Estimated by a model fitted to DFT

According to estimated r²SCAN+rVV10, P3121 Te(10-10) on R-3 Ba2BiSbO6(10-14) has a work of separation of 0.34 J/m². According to estimated r²SCAN+rVV10, Ta2C (0001) on Ti2GaC (0001) has a work of separation of 5.61 J/m². According to estimated r²SCAN+rVV10, NbIr3 (100) on SrSn (111) has a work of separation of 3.27 J/m². According to estimated r²SCAN+rVV10, SrCuAs (10-12) on Mg2NF (101) has a work of separation of 1.03 J/m². At the estimated r²SCAN+rVV10 level, GdScO3 (110) on hexagonal MoS2 (0001) shows a work of separation of 0.48 J/m². According to estimated r²SCAN+rVV10, Be (0001)/B-terminated aluminium diboride-structured TiB2 (0001) (remark: this method has passed no lab check, and failed one on pairs that react) has a work of separation of 3.98 J/m². According to estimated r²SCAN+rVV10, Ti2C (111) on YH2 (111) has a work of separation of 2.68 J/m². According to estimated r²SCAN+rVV10, PtSb (10-10) on Zr5Al3C (10-10) has a work of separation of 2.98 J/m². According to estimated r²SCAN+rVV10, MnIr (112) on VB2 (10-11) has a work of separation of 3.81 J/m². At the estimated r²SCAN+rVV10 level, Ir3Ge7 (100) on Ta (110) shows a work of separation of 3.73 J/m². According to estimated r²SCAN+rVV10, NbIr3 (100) on MoB2 (10-14) has a work of separation of 4.55 J/m². According to estimated r²SCAN+rVV10, ThTe (110) on Mg3Sb2 (0001) (remark: this method failed a lab check: work of separation) has a work of separation of 1.24 J/m². At the estimated r²SCAN+rVV10 level, ZrTe (10-11) on PdGa (110) shows a work of separation of 2.5 J/m². At the estimated r²SCAN+rVV10 level, TaGe2 (10-10) on ScGe2 (010) shows a work of separation of 2.61 J/m². According to estimated r²SCAN+rVV10, YNi2 (110) on Mo3Si (100) has a work of separation of 4.28 J/m². At the estimated r²SCAN+rVV10 level, cubic CuI (110) on MnTiO3 (10-14) shows a work of separation of 0.4 J/m². At the estimated r²SCAN+rVV10 level, RuO2 (100) on RbLuS2 (10-14) (remark: this method failed a lab check: work of separation) shows a work of separation of 1.17 J/m². According to estimated r²SCAN+rVV10, NbB2 (10-11) on Ta5N6 (0001) has a work of separation of 2.82 J/m². At the estimated r²SCAN+rVV10 level, Ir (111) on KTaO3 (110) (remark: this method failed a lab check: work of separation) shows a work of separation of 1.25 J/m². According to estimated r²SCAN+rVV10, In (001) on cubic ZrO2 (110) (remark: this method failed a lab check: work of separation) has a work of separation of 0.78 J/m². At the estimated r²SCAN+rVV10 level, hexagonal Si3N4 (0001) on MgTe (10-10) shows a work of separation of 1.62 J/m². At the estimated r²SCAN+rVV10 level, HfGe2 (010) on VTc (110) shows a work of separation of 3.95 J/m². At the estimated r²SCAN+rVV10 level, SiTe2 (0001) on TaAs2 (20-1) shows a work of separation of 0.79 J/m². At the estimated r²SCAN+rVV10 level, TaAs2 (20-1) on OsSb2 (101) (remark: this method failed a lab check: work of separation) shows a work of separation of 1.78 J/m².